Approximate values from a learned model:

compound	space group	case	theory	remark	transition level above valence band (+1/0) [eV]
BaSi7N10	Pc	Ho on Ba's site	ML-DFT-HSE06	further charges may be stable; 4f levels left out	4.0
Hg2SiO4	Fddd	La_Hg	ML-DFT-HSE06	further charges may be stable	2.7